Approximate values from a learned model for materials that may not exist (not simulated directly)

When monoclinic Ca₂Mg₃Co₈Ni₉P₁₀ [C2/m, monoclinic] is calculated with ML-r2SCAN, the volume per atom is 12.2 Å3/atom.
When orthorhombic Cs₃MnO₄ [Imm2, orthorhombic] is calculated with ML-r2SCAN+U, the m_h* (DOS) is 9.1 m₀.
When Li2MnSnS4 [I-42m] is calculated with ML-r2SCAN, the estimated fundamental gap including spin–orbit effects is 2.02 eV.
When Rb12Cu3Ag2P6Au [P21] is calculated with ML-r2SCAN+SOC, the valence-band spin splitting is 0.52 meV.
We ran ML-r2SCAN on Ti2PdAl3 [P63/mmc] and found that its energy of the lowest-lying plasmon is 17.1 eV.
We ran ML-HSEsol on rhombohedral PbSnTeSe [R3m, rhombohedral] and found that its estimated fundamental gap including spin–orbit effects is 0.07 eV.
When trigonal Y₁₀Ge₆C [P3̄1m, trigonal] is calculated with ML-r2SCAN, the energy of the lowest-lying plasmon is 14.5 eV.
When orthorhombic U₂InZn₃ [Fmmm, orthorhombic] is calculated with ML-r2SCAN, the plasma frequency along the direction where it is highest is 2.37 eV.
When TlF [P21/m] is calculated with ML-r2SCAN+rVV10, the widest gap in the phonon density of states is 1 cm-1.
When orthorhombic CuAsTe₂ [Pnma, orthorhombic] is calculated with ML-r2SCAN+rVV10 shifted to the HSE06 gap, the estimated blueshift of the absorption onset from the bandgap is 0.190 eV.
We ran ML-r2SCAN on HgZr(AsO4)2 [C2/m] and found that its hole–LO-phonon Fröhlich coupling α_h is 6.3.
We ran ML-r2SCAN shifted to the HSE06 gap on monoclinic Cd₂Si₂As₃N [C2, monoclinic] and found that its RI at 589 nm is 3.69.
When monoclinic Si₂Al₇ [C2/m, monoclinic] is calculated with ML-r2SCAN, the elastic constant C13 is 66 GPa.
When Cs3GdCl6 [P21/c] is calculated with ML-r2SCAN+rVV10 shifted to the HSE06 gap, the RI at 589 nm is 1.61.
When hexagonal Sr₃YAlZn₁₆Pd₆Pt₂ [P6₃mc, hexagonal] is calculated with ML-r2SCAN, the ρ_calc is 8.04 g cm⁻³.
We ran ML-r2SCAN on tetragonal MgCo₃Ga₂ [P4/mmm, tetragonal] and found that its imaginary part of the dielectric constant due to interband transitions at 1 eV is 25.7.
When a cubic K₂O(110)/monoclinic As₂Se₃(010) heterostructure is calculated with ML-r2SCAN+rVV10 with HSE06 band edges, the conduction-band offset (K₂O minus As₂Se₃) is 1.29 eV.
We ran ML-r2SCAN on InSn2Mo24Ru12 [P3m1] and found that its rms electron group velocity at E_F is 2.77 ×10⁵ m/s.
When Rh2MoAl [P4/mmm] is calculated with ML-r2SCAN, the average imaginary part of the interband relative permittivity (800–2500 nm) is 30.8.
When monoclinic KAgZn₂Br₆ [C2/c, monoclinic] is calculated with ML-r2SCAN+rVV10 shifted to the HSE06 gap, the RI at 589 nm is 1.88.
When orthorhombic Rb₂CaH₃Cl [Immm, orthorhombic] is calculated with ML-r2SCAN+rVV10, the effective electron mass in the c direction is 1.87 m₀.
We ran ML-r2SCAN on tetragonal PrNi₂As₂ [I4/mmm, tetragonal] and found that its ratio of bulk to shear moduli (K/G) is 2.11.
When La2Bi6Te3S9 [P-1] is calculated with ML-HSEsol, the volume per atom is 28.2 Å3/atom.
When tetragonal Ta₂Ir₂InSb [I4̄2d, tetragonal] (at T = 300 K) is calculated with ML-r2SCAN, the heat-capacity-weighted anharmonic phonon linewidth as a percentage of frequency is 0.34.